A fitted model's guesses for possibly hypothetical materials (not first-principles results):

With ML-r²SCAN, we obtain for BaAl₄Sb₂O₁₂ in C2/m, #12 a zero point energy of 82 meV/atom.

With ML-r²SCAN, we obtain for YPdCuSi₂ in Amm2, #38 a resistivity times mean free path of 13 ×10⁻¹⁶ Ω m².

Calculations on Pt₂La₂Co in P4/mmm, #123 with ML-r²SCAN yield a mean sound speed of 1.8 km/s.

With ML-r²SCAN, we obtain for Ir2Pt3CoAl4 in P-4m2 a least unscreened plasma energy over polarisations of 3.7 eV.